Estimates for ideal, clean interfaces

Ba₃In₂O₆(001) (I4/mmm) on a PrOI(001) (P4/nmm) substrate by estimated r²SCAN+rVV10 -> work of separation 0.27 J/m²
Co(100) (Fm3̄m) on a ZrNi₃(101̄1) (P6₃/mmc) substrate by estimated r²SCAN+rVV10 -> work of separation 4.04 J/m²
CuZn(110) coating on Sc-terminated ScB₂(112̄1) by estimated r²SCAN+rVV10 (remark: this method has passed no lab check, and failed one on pairs that react) -> work of separation 2.09 J/m²
Y₂BiO₂(001) (I4/mmm) on a PdHg(101) (P4/mmm) substrate by estimated r²SCAN+rVV10 -> work of separation 2.58 J/m²